Rough figures, taken from calculations and perturbed at random.

Note on sample 11 of the junction between amorphous Ti0.50Si0.50 and the underlying Si with one C atom in an interstice of the film (site 3, coordination shell of 1 Ti and 4 Si): shift of the electron barrier with approximate r2SCAN (VASP, relaxed) is 0.05 eV.
For the shift of the electron barrier of Se substituting for Si in plane 1 (site 1, 4 Si neighbors) at the a-Ti0.33Si0.67/Si interface, sample 2, approximate HSE06+SOC yields about -0.43 eV.
Estimated shift of the electron barrier for interstitial In in the amorphous film of an a-Ti0.33(Si,Ge)0.67/Si0.5Ge0.5 contact (site 1, 4 Ge and 3 Si neighbors, sample 1) (approximate r2SCAN (VASP, relaxed)): about -0.14 eV.
For the S_Si defect coordinated to 6 Ti and 2 Si at site 3 in plane 1 of Si/a-Ti0.50Si0.50 junction sample 11, the shift of the electron barrier expected from approximate r2SCAN (VASP, unrelaxed, k points: 2) is about -0.10 eV.
The entry for Sb_Si at the a-Ti0.50(Si,Ge)0.50/Si0.5Ge0.5 contact (sample 11, plane 2, site 1, neighbours: 3 Ge, 1 Si) records the approximate r2SCAN (VASP, relaxed, spin orbit: False) shift of the electron barrier as -0.77 eV.
Note on the As_Ge substitutional defect with 4 Ti, 1 Ge and 1 Si neighbours in the a-Ti0.62(Si,Ge)0.38 contact layer on Si0.5Ge0.5 (site 2 of sample 2): shift of the electron barrier with approximate r2SCAN (VASP, relaxed, force limit: 0.01) is 0.0 eV.
In this work, the shift of the electron barrier for P_Si at the a-Ti0.50Si0.50/Si contact (plane 5, site 8, 4 Si neighbours, wide sample 1) at the approximate HSE06+SOC (Ansatz) level is -0.41 eV.
What does approximate r2SCAN (VASP, relaxed, k points: 4) give for the shift of the electron barrier of Se substituting for Ge in plane 4 (site 1, 4 Ge neighbors) at the a-Ti0.50Ge0.50/Ge interface, sample 1? about -0.63 eV.
